# Output of a DFT surrogate for known or invented materials

[ML-r2SCAN on a learned potential's paths] Ge₆SiO₈ (I422, No. 97), Ge diffusion via vacancies, ion charge: 1, path: the easiest: migration energy barrier = 0.84 eV
[ML-r²SCAN] glassy Si₀.₄₉Mg₀.₃₅Ti₀.₁₆O₀.₉₅N₀.₄₇ (remark: a learned potential made the glass): predicted Eg including tail states = 2.22 eV